According to ML-r²SCAN, cubic rubidium perchlorate [F-43m, cubic] has a largest longitudinal component of the piezoelectric stress tensor in any direction of 0.08 C/m².
At the ML-r2SCAN+rVV10 and r2SCAN level, Ag4HfS4 [I-42m] shows a largest longitudinal component of the piezoelectric stress tensor in any direction of 0.27 C/m².
According to ML-r²SCAN, hexagonal BaYSi4N7 [P6_3mc, hexagonal] has a largest longitudinal component of the piezoelectric stress tensor in any direction of 0.22 C/m².
According to ML-r²SCAN, rhombohedral Zn3InAlO6 [R3m, rhombohedral] has a largest longitudinal component of the piezoelectric stress tensor in any direction of 0.28 C/m².
At the ML-r²SCAN level, orthorhombic SrBe2Al12S21 [Ama2, orthorhombic] shows a largest longitudinal component of the piezoelectric stress tensor in any direction of 0.34 C/m².
According to ML-r2SCAN+rVV10 and r2SCAN, tetragonal AgLiAl2Te4 [I-4, tetragonal] has a largest longitudinal component of the piezoelectric stress tensor in any direction of 0.09 C/m².
At the ML-r²SCAN level, tetragonal Rb4HgV5O15Cl [P4, tetragonal] shows a largest longitudinal component of the piezoelectric stress tensor in any direction of 0.59 C/m².
According to ML-r2SCAN+rVV10 and HSE06, Mg4BeTe7S [I-4] has a largest longitudinal component of the piezoelectric stress tensor in any direction of 0.21 C/m².
According to ML-r²SCAN, tetragonal ordered Cd0.5Zn0.5SiP2 [I-4, tetragonal] has a largest longitudinal component of the piezoelectric stress tensor in any direction of 0.06 C/m².
According to ML-r²SCAN, monoclinic CaZn3O4 [Cm, monoclinic] has a largest longitudinal component of the piezoelectric stress tensor in any direction of 1.49 C/m².
At the ML-r²SCAN level, CdGaSeN [Pca21] shows a largest longitudinal component of the piezoelectric stress tensor in any direction of 0.44 C/m².
At the ML-r²SCAN level, cubic Li3Ga3Si2Ge5 [F-43m, cubic] shows a largest longitudinal component of the piezoelectric stress tensor in any direction of 0.28 C/m².
At the ML-r²SCAN level, rhombohedral Zr2FePdBi2 [R3, rhombohedral] shows a largest longitudinal component of the piezoelectric stress tensor in any direction of 1.25 C/m².
At the ML-r2SCAN+rVV10 and r2SCAN level, orthorhombic AgCuAl2Se4 [C222, orthorhombic] shows a largest longitudinal component of the piezoelectric stress tensor in any direction of 0.06 C/m².
At the ML-r²SCAN level, trigonal BiTiVO6 [P3m1, trigonal] shows a largest longitudinal component of the piezoelectric stress tensor in any direction of 2.20 C/m².
According to ML-r2SCAN+rVV10 and r2SCAN, triclinic HgMg2Te2Se [P1, triclinic] has a largest longitudinal component of the piezoelectric stress tensor in any direction of 0.24 C/m².